NaYMgBr$_6$ in P-31c
functional: ML-r²SCAN+rVV10
effective mass of electrons: 2.73 mₑ

Ni$_2$MoO$_4$ in P4/nbm
functional: ML-r2SCAN
modulus of elasticity in shear: 59 GPa

crystalline Ti3Ag on amorphous HfO2
functional: ML-r2SCAN
remark: a learned potential made the glass; this method failed a lab check
eWF: 3.65 eV

Fd-3m HfW2(111) on Fd-3m Ge(111)
functional: ML-r²SCAN+rVV10 with HSE06 band edges
remark: this method failed a lab check
Schottky barrier height for electrons: 0.51 eV

CaLa$_2$O$_4$ in C2/m
functional: ML-r²SCAN+U
modulus of elasticity in shear: 42.3 GPa

Ca2Fe5Ru5O14 in C2/c, (31-2) surface, from the bulk band edges
functional: ML-r2SCAN
ionization potential: 4.11 eV

Mn$_4$InBi in C2/m
functional: ML-r2SCAN
modulus of elasticity in shear: 30.5 GPa

monolayer ZrNCl on Rh(111)
functional: ML-r²SCAN+rVV10 with HSE06 band edges
remark: this method failed a lab check
Schottky barrier height for electrons: 0.25 eV

BaCaInNbO$_6$ in F-43m
functional: ML-r²SCAN+rVV10
bulk elastic modulus: 164 GPa

RhIn/β-Ga$_2$O$_3$ (001) Schottky contact
functional: ML-r2SCAN
specific interfacial energy: 1.37 J m⁻²

CoPd in P-6m2
functional: ML-r2SCAN
ω$_p$: 6.53 eV

ordered Hf$_{0.5}$Ti$_{0.5}$O$_2$ in I4$_1$/a, F on the O site, at the defect's most favorable μ limit
functional: ML-r²SCAN with HSE06 band edges
remark: further charges may be stable
E$_{form}$ (E$_F$ at midgap): -0.92 eV

Th3Se4 in P63/m
functional: ML-r²SCAN+rVV10
E$_{form}$: -1.82 eV per atom

Al0.375Ga0.625Sb/InAs0.6875Sb0.3125 on InAs(001)
functional: ML-HSE06+SOC
remark: this method failed a lab check
conduction-band edge of the second layer above that of the first layer: -1.14 eV

Hf$_2$Zr$_2$BN$_2$ in R-3m
functional: ML-r2SCAN
resistivity ρ at 300 K: 25.6 uOhm cm

MgNi$_5$As$_4$ in P2$_1$/m
functional: ML-HSE06
predicted band gap: 0.00 eV

amorphous SiO$_2$/HfO$_2$ interface modified by an oxide layer of 50 at.% Al and 50 at.% Sc on a cation basis
functional: ML-r2SCAN
remark: a learned potential made the glass; this method failed a lab check; the HfO2 is largely crystalline
Vth change: -0.018 V

BaHf0.75Ti0.25O3/Ba0.5Pb0.5ZrO3 on SrSnO3(001)
functional: an ML model of a dielectric-dependent hybrid+SOC
remark: this method failed a lab check
valence-band edge of the first layer above that of the second layer: -0.83 eV

Cd (0001)/HfO$_2$ (210) (polar orthorhombic hafnia structure)
functional: ML-r²SCAN+rVV10 with HSE06 band edges
Schottky barrier height for electrons: 2.34 eV

Pb$_{0.5}$Sr$_{0.5}$SnO$_3$/KSb$_{0.75}$Ta$_{0.25}$O$_3$ heterojunction, (001) orientation, at the in-plane lattice constant of SrTiO$_3$
functional: an ML model of a dielectric-dependent hybrid+SOC
remark: this method failed a lab check
valence-band edge of the first layer above that of the second layer: 1.31 eV

yttrium disilicide in P-1, (001) surface
functional: ML-r2SCAN
vacuum work function: 4.38 eV

Ir (001)/KCl (001) (rock salt type)
functional: ML-r²SCAN+rVV10
remark: this method failed a lab check
work of separation: 0.54 J m⁻²

amorphous B77H18N5 at 2.446 g/cm³
functional: ML-r²SCAN+rVV10
remark: a learned potential made the glass
per-atom formation energy: 0.11 eV per atom

SrZr$_4$Te$_8$ in C2/m, (110) surface
functional: ML-r²SCAN+rVV10
specific surface energy: 0.43 J m⁻²